ML-r2SCAN on a learned potential's paths gives Be(i) diffusion in WBe3N4 [Pmn21] (ion charge: 2, path: the easiest) a migration energy barrier of 0.80 eV.

ML-r²SCAN predicts that Pd5SnP [P4/mmm] has an estimated VBM–CBM gap of 0.00 eV.

an ML model of a dielectric-dependent hybrid + spin-orbit coupling predicts that the interface of AgNbO3 with LaScO3 grown on SrTiO3(001) (remark: this method failed a lab check) has a valence band discontinuity ΔEv (positive if higher in AgNbO3) of 0.85 eV.

ML-r²SCAN predicts that Zn2PtCuTi2 [P-6m2] has a ΔHf of -0.46 eV/atom.